Output of a DFT surrogate for known or invented materials (not calculations)

compound & symmetry & functional & mh* [m_e] \\
\hline
BaHg₂S₂I₂ & P4/mbm & ML-r²SCAN+rVV10 & 1.35 \\
CsTl4Cl5 & Immm & ML-r²SCAN+rVV10 & 0.81 \\